Neural-network predictions for materials that may not exist

ML-r2SCAN+rVV10 run on Ba3CuZn3 intermetallic (C2/m), (001)-oriented surface finished: surface energy per unit area = 0.4 J/m²
ML-r²SCAN run on strontium scandium gallium oxide Sr5Sc6Ga4O20 (P63/m), (10-10)-oriented surface finished: surface energy per unit area = 1.3 J/m²
ML-r2SCAN+rVV10 run on silver scandium hafnium sulfide AgScHf2S6 (P-31m), (10-12)-oriented surface finished: surface energy per unit area = 0.6 J/m²
ML-r²SCAN run on Fe3Mg4 intermetallic (I4/mmm), (110)-oriented surface finished: surface energy per unit area = 1.2 J/m²
ML-r2SCAN+U run on Ga2Mo3O12 (R-3c), (10-14) surface finished: surface energy per unit area = 0.4 J/m²
ML-r2SCAN+rVV10 run on bismuth chromium sulfide Bi2CrS4 (P3), (0001)-oriented surface finished: surface energy per unit area = 0.3 J/m²
ML-r²SCAN run on BaZrAl3F15 (Pca21), (100) surface finished: surface energy per unit area = 0.6 J/m²
ML-r2SCAN+rVV10 run on VZn6 (Fm-3m), (311) surface finished: surface energy per unit area = 1.5 J/m²
ML-r2SCAN+rVV10 run on AsInSe2 (P4/mmm), (102) surface finished: surface energy per unit area = 0.2 J/m²
ML-r²SCAN run on (11-2)-oriented GeTaN3 surface (Cc) finished: surface energy per unit area = 1.5 J/m²
ML-r²SCAN run on (11-22)-oriented Ag5HgSbO6 surface (P-31c) finished: surface energy per unit area = 0.7 J/m²
ML-GGA-PBEsol run on Cs3In2V2O8(AsO4) (P-1), (001) surface finished: surface energy per unit area = 0.2 J/m²